Surrogate-model predictions

compound, method, remark, ideal work of separation [J m⁻²]
aluminum diboride (10-11) with a tungsten carbide (10-10) overlayer, estimated r²SCAN+rVV10, -, 3.31
germanium (111) with an YGe3 (001) overlayer, estimated r²SCAN+rVV10, this method failed a lab check: work of separation, 1.98
zirconium nitride (100) with a BaNbO3 (100) overlayer, estimated r²SCAN+rVV10, -, 1.68
Ti9Se2 (010) with an yttrium tetraboride (001) overlayer, estimated r²SCAN+rVV10, -, 3.59
I4/mmm HfH2(112) on Fd-3m ZnGa2O4(110), estimated r²SCAN+rVV10, this method failed a lab check: work of separation, 2.26
NbAu2 (10-10) with a hafnium pentatelluride (010) overlayer, estimated r²SCAN+rVV10, -, 1.93
Pm-3n W(111) on P63/mmc Sm(0001), estimated r²SCAN+rVV10, -, 3.84
zirconium monogermanide (001) with a CoPt (100) overlayer, estimated r²SCAN+rVV10, -, 3.51